La4OsCI2 (P-3m1); ML-r2SCAN+D4; formation energy -0.8 eV/atom